Predictions of a model fitted to DFT (not simulated directly)

Formula & Symmetry & Theory & Phonon-limited resistivity at 300 K [μΩ cm] \\
\hline
hexagonal manganese metal & P6$_{3}$/mmc & ML-DFT-r2SCAN & 43 \\
Zr3SiPSe & Ima2 & ML-DFT-PBEsol & 28 \\
cubic yttrium dodecaboride & Fm-3m & ML-DFT-r2SCAN & 9 \\
tetragonal Ta$_{3}$Se$_{2}$ & I4/mmm & ML-DFT-r2SCAN & 28 \\